Wherever a method is named below, the value is a machine-learned estimate of what it would give, not a calculation or measurement. Some random noise has been added.

For the overall cluster binding energy (all species neutral, positive when more stable than the fully separated parts) for a dopant-vacancy complex of composition Sn3SiV in diamond-cubic Ge (Fd-3m), the estimated HSE06 value is 1.8 eV.
The entry for interstitial Pd next to interstitial W in HfZrO4 (Pc, an ordered alloy) records the estimated HSE06 pair binding energy (neutral pair from neutral constituents, > 0 is attractive) as 1.4 eV.
[estimated r²SCAN] The interface segregation energy (referenced to the dopant inside the semiconductor, negative if the best interface site attracts it) for the Cu_i defect located at the SiGe(110)/PdSi boundary (remark: an idealized interface) is -1.8 eV.
Going by estimated HSE06, the binding energy (positive if they attract) (between neutral defects) for the Pt$_\text{i}$–Bi$_\text{O}$ complex in monoclinic zirconium(IV) oxide (P2$_1$/c, No. 14) should be 3.7 eV.
[estimated r²SCAN] The best-site segregation energy (interface minus semiconductor interior) for a single chlorine interstitial placed at the Gd₃Si₅-on-Si(110) interface (remark: an idealized interface) is -5.8 eV.
For Cu(111) on β-YF3-structured YF₃(010) with 7.2e14 atoms/cm² of carbon where the two meet (remark: this method failed a lab check: a work of adhesion's change between two substrates), the relaxed separation energy per unit area at the estimated r2SCAN+rVV10 level of theory is about 0.57 J/m2.
With estimated r2SCAN+rVV10, the interfacial work of separation (both surfaces relaxed, impurity retained by the one that binds it more strongly) for the Co(0001)/zircon-structured ScPO₄(100) stack with fluorine at an areal density of 11.8 nm^-2 between the layers (remark: this method failed a lab check: a work of adhesion's change between two substrates) is 0.29 J/m2.
Estimated r²SCAN predicts the energy of segregation (dopant at the optimal interface site minus dopant in the semiconductor) for the silver interstitial at the interface that Ge(001) forms with Cd (remark: an idealized interface) to be about -2.0 eV.
Applied to substitutional selenium located at the Si(111)/BaGe (relaxed from COD 2311050) boundary (remark: an idealized interface), estimated r²SCAN gives the segregation energy per dopant atom as -2.3 eV.
For the complex formed when vanadium at an interstitial site joins a vacancy with four Si on neighbouring lattice sites in germanium (remark: all defects neutral), we find the estimated HSE06 binding energy of the added interstitial to be 3.69 eV.
If estimated r²SCAN is used for interstitial hydrogen at the boundary between Ge(111) and a film of PdGe (remark: an idealized interface), the resulting segregation energy (dopant energy at the best interface site minus that inside the semiconductor) is -0.9 eV.
The value we adopt for the estimated r²SCAN minimum segregation energy (interface minus semiconductor interior, at the most favourable site) of an interstitial boron atom in the interfacial region of a-Ga₂O₃/Ge(001) (remark: an idealized interface; a learned potential made the glass) is -5.5 eV.
Going by estimated r²SCAN, the dopant segregation energy for lithium at an interstitial site at the interface of Si(001) with an overlayer of Lu (remark: an idealized interface) should be about -0.6 eV.
The predicted work of separation for the Al₃Sc(111)/TiSi₂(111) (C49 type) interface with 9.7e14 oxygen atoms per square centimetre (remark: not checked against measurements), using estimated r²SCAN, is 0.8 J/m2.
